Surrogate-model predictions

According to ML-HSE, a S–F defect pair (SSi–FC) in 4H-SiC (#186) has a binding energy of the complex for neutral defects (positive means attraction) of 2.89 eV.
According to ML-predicted HSE, a Be–Fe defect pair (Be_i–Fe_Al) in α-Al2O3 (#167) has a binding energy of the complex for neutral defects (positive means attraction) of 3.21 eV.
At the ML-predicted HSE level, a P–La defect pair (PZn–LaZn) in ZnTe (zinc telluride) shows a binding energy of the complex for Fermi energy at the conduction band edge (positive means attraction) of 0.68 eV.
According to ML-predicted HSE, an Y–P defect pair (YTi–PO) in tetragonal TiSrO3 has a binding energy of the complex for neutral defects (positive means attraction) of 1.93 eV.
At the ML-predicted HSE level, a N–Ca defect pair (NO–CaZn) in ZnO (zinc oxide) shows a binding energy of the complex for Ca_Zn^{×} + N_O′ ⇌ (Ca_Zn–N_O)′ (positive means attraction) of -0.28 eV.
According to estimated HSE, a F–La defect pair (F_i–La_Hf) in m-HfO2 has a binding energy of the complex for Fermi energy at the conduction band edge (positive means attraction) of 0.43 eV.
At the ML-estimated HSE level, a N–Ga defect pair (N_i–Ga_N) in GaN (gallium nitride) shows a binding energy of the complex for Ga_N^{•••} + N_i^{•} ⇌ (Ga_N–N_i)^{••••} (positive means attraction) of 1.59 eV.
At the surrogate HSE level, a Na–C defect pair (Na_i–C_i) in α-quartz SiO2 shows a binding energy of the complex for C_i′ + Na_i^{•} ⇌ (C_i–Na_i)^{×} (positive means attraction) of 1.98 eV.
According to estimated HSE, Ga on Zn's site next to In on O's site in InGaZnO4 (P2/m) (an ordered alloy) has a binding energy of the complex for Ga_Zn^{•} + In_O^{×} ⇌ (Ga_Zn–In_O)^{•} (positive means attraction) of 0.69 eV.
At the estimated HSE level, a Ca–Al defect pair (CaHf–AlHf) in ordered Hf0.5Zr0.5O2 (#7) (ordered arrangement of the alloy atoms) shows a binding energy of the complex for Fermi level at the host's own trapped hole's level (positive means attraction) of 1.44 eV.
According to estimated HSE, an In–Cr defect pair (In_i–Cr_i) in CuAu-I ordered In0.5Ga0.5As (ordered arrangement of the alloy atoms) has a binding energy of the complex for Fermi energy at the conduction band edge (positive means attraction) of 0.32 eV.
According to ML-predicted HSE, a Zn–C defect pair (ZnZr–CO) in monoclinic ZrO2 has a binding energy of the complex for neutral defects (positive means attraction) of 5.88 eV.
According to ML-predicted HSE, a Cu–Cr defect pair (Cu_i–Cr_i) in zinc-blende Si0.5Ge0.5 (ordered arrangement of the alloy atoms) has a binding energy of the complex for Fermi energy at the conduction band edge (positive means attraction) of 0.74 eV.
According to surrogate HSE, a vacancy–Na defect pair (VN–NaB) in h-BN (#194) has a binding energy of the complex for Fermi energy at mid-gap (positive means attraction) of 6.02 eV.
At the ML-HSE level, a vacancy–Y defect pair (VP–YIn) in InP (indium phosphide) shows a binding energy of the complex for neutral defects (positive means attraction) of 0.43 eV.
At the ML-predicted HSE level, a Mo–Lu defect pair (MoGa–LuGa) in beta-Ga2O3 shows a binding energy of the complex for neutral defects (positive means attraction) of 0.06 eV.